A fitted model's guesses for possibly hypothetical materials (not first-principles results):

With ML-r2SCAN+U, we obtain for Ge₅Nb₂O₁₈W₂ (C2/m, no. 12) a shear modulus of 100 GPa.
Calculations on ClGaO₄W (P2₁3, no. 198) with ML-r2SCAN+D4 yield a shear modulus of 19.1 GPa.
With ML-r2SCAN, we obtain for Ba₃F₂Mg₂ (R3̄m, no. 166) a shear modulus of 11.0 GPa.
Calculations on Al₄Au₃CuY₂ (P4̄m2, no. 115) with ML-r2SCAN yield a shear modulus of 38.9 GPa.